Read every value below as a machine-learned estimate of what the stated method would give, not as a calculation or measurement. Some random noise has been added.

The entry for a single zinc interstitial located at the Si(001)/Ni5Ga3 (relaxed from COD 1523251) boundary (remark: an idealized interface) records the ML-estimated DFT (r2SCAN) segregation energy (minimum dopant energy over interface sites minus its energy within the semiconductor) as about -1.6 eV.
This section concerns interstitial aluminum sitting between the Ru (hcp) film and the Ge(111) surface (remark: an idealized interface), whose segregation energy (negative when the best interface site is more stable than a site inside the semiconductor) in ML-estimated DFT (r2SCAN) is -2.6 eV.
The short answer is that the ML-estimated DFT (r2SCAN) segregation energy per dopant atom for a single scandium interstitial at the Tl/Ge(111) interface (remark: an idealized interface) is about -1.02 eV.
Entry for a single palladium interstitial placed at the NbN-on-Si(001) interface (remark: an idealized interface): ML-estimated DFT (r2SCAN) segregation energy (best interface site versus semiconductor bulk, negative values favour pile-up) = -0.28 eV.
The ML-estimated DFT (r2SCAN) value of the interface segregation energy (referenced to the dopant inside the semiconductor, negative if the best interface site attracts it) for tin at a site normally held by Si at the interface of YIn (relaxed from COD 1539397) on Si(111) (remark: an idealized interface) is -0.72 eV.
Note on Gd3Si5 on SiGe(001) with one indium atom in place of a host Si atom at the interface (remark: an idealized interface): minimum segregation energy (interface minus semiconductor interior, at the most favourable site) with ML-estimated DFT (r2SCAN) is about -0.8 eV.
The entry for the sulfur-on-Si substitution at the interface of Ni5Ga3 (relaxed from COD 1523251) on Si(001) (remark: an idealized interface) records the ML-estimated DFT (r2SCAN) interface segregation energy as -1.4 eV.
The ML-estimated DFT (r2SCAN) data give the dopant segregation energy (best interface site relative to the semiconductor interior, negative if the interface is preferred) for interstitial sulfur at the Mg/Si(110) interface (remark: an idealized interface) as -3.8 eV.
ML-estimated DFT (r2SCAN) predicts the bulk-to-interface segregation energy for the Mg (hcp)/Si(110) interface with an interstitial molybdenum atom (remark: an idealized interface) to be about -1.5 eV.
Within the ML-estimated DFT (r2SCAN) approximation, the interface segregation energy (referenced to the dopant inside the semiconductor, negative if the best interface site attracts it) for tellurium on a host lattice site where YIn3 meets Si(110) (remark: an idealized interface) takes the value -3.1 eV.
Result for an interstitial niobium atom at the interface of Pb (fcc) on Ge(001) (remark: an idealized interface), ML-estimated DFT (r2SCAN) level, solute segregation energy (energy with the dopant at its preferred interface site less that with it in the semiconductor): -1.48 eV.
For the nitrogen-on-Si substitution at the MnSi (FeSi type)/SiGe(001) interface (remark: an idealized interface), the ML-estimated DFT (r2SCAN) energy of segregation (dopant at the optimal interface site minus dopant in the semiconductor) is about -2.3 eV.
